| formula | symmetry | case | functional | migration energy barrier [eV] |
|---|---|---|---|---|
| Hf2 Lu6 N9 Y3 | Cmcm, orthorhombic | nitrogen vacancy migration, path: the easiest | ML-r²SCAN on a learned potential's paths | 3.29 |
| Cd1 Cu2 Si1 Te4 | I$\bar{4}$2m, tetragonal | copper vacancy migration, ion charge: 1, path: the easiest | ML-HSE06 on a learned potential's paths | 0.85 |
| Mg1 P2 Si1 | I$\bar{4}$2d, tetragonal | magnesium vacancy migration, ion charge: 2, path: the easiest | ML-HSE06 on a learned potential's paths | 0.52 |
| Ni2 O4 Pd1 | P4$_{1}$22, tetragonal | nickel vacancy migration, ion charge: 2, path: the easiest | ML-HSE06 on a learned potential's paths | 0.77 |
| O8 Pu3 Ru1 | Immm, orthorhombic | oxygen vacancy migration, path: the easiest | ML-r²SCAN on a learned potential's paths | 0.77 |
| SnSe | Pnma | Se migration by the vacancy mechanism, charge: -2, path: the easiest | ML-HSE06 on a learned potential's paths | 0.64 |
| Sr3SnO | Pm-3m | O migration by the interstitial mechanism, path: the easiest | ML-r²SCAN+rVV10 on a learned potential's paths | 0.52 |
| Co21Al2B6 | Fm-3m | Co migration by the vacancy mechanism, path: the easiest | ML-r²SCAN on a learned potential's paths | 1.56 |
| Bi1 Gd1 O3 | Pnma, orthorhombic | gadolinium vacancy migration, ion charge: 3, path: the easiest | ML-HSE06 on a learned potential's paths | 2.95 |
| Cr1 Ni1 O4 Rh1 | Imma, orthorhombic | oxygen vacancy migration, path: the easiest | ML-r²SCAN on a learned potential's paths | 1.42 |
| CsNbWO6 | Cc | W migration by the vacancy mechanism, charge: 1, path: the easiest | ML-r²SCAN on a learned potential's paths | 2.54 |
| W4Co2C | Fd-3m | C migration by the vacancy mechanism, path: the easiest | ML-r²SCAN on a learned potential's paths | 3.52 |
| Al4 C6 Zr3 | R$\bar{3}$m, rhombohedral | aluminum vacancy migration, path: the easiest | ML-r²SCAN on a learned potential's paths | 1.36 |
| Cu3TaTe4 | I-4c2 | Te migration by the interstitial mechanism, path: the easiest | ML-HSE06 on a learned potential's paths | 0.39 |
| Ba2Pd | Pnnm | Pd migration by the vacancy mechanism, path: the easiest | ML-r²SCAN on a learned potential's paths | 1.16 |
| O24 Te7 U1 | R$\bar{3}$, rhombohedral | uranium vacancy migration, ion charge: 2, path: the easiest | ML-r²SCAN on a learned potential's paths | 3.49 |
| Rh1 Si2 | I4/mmm, tetragonal | silicon vacancy migration, path: the easiest | ML-r²SCAN on a learned potential's paths | 0.55 |
| B1 Li1 | Pnma, orthorhombic | boron vacancy migration, path: the easiest | ML-r²SCAN on a learned potential's paths | 1.62 |
| C5 Gd4 | Pbam, orthorhombic | migration of the gadolinium interstitial, path: the easiest | ML-r²SCAN on a learned potential's paths | 1.06 |
| Fe1 Ga1 La3 S7 | Amm2, orthorhombic | sulfur vacancy migration, ion charge: -2, path: the easiest | ML-r²SCAN on a learned potential's paths | 0.79 |
| O5 P1 Te1 Tl1 | P$\bar{1}$, triclinic | thallium vacancy migration, ion charge: 3, path: the easiest | ML-HSE06 on a learned potential's paths | 0.69 |
| SrMn2O(BiO4)2 | C2 | Sr migration by the vacancy mechanism, charge: 2, path: the easiest | ML-r²SCAN+U on a learned potential's paths | 2.98 |
| In2 S3 | Pbcn, orthorhombic | indium vacancy migration, ion charge: 3, path: the easiest | ML-HSE06 on a learned potential's paths | 0.95 |
| Ca1 Mn1 O4 Se1 | P2$_{1}$/c, monoclinic | oxygen vacancy migration, ion charge: -2, path: the easiest | ML-r²SCAN on a learned potential's paths | 0.57 |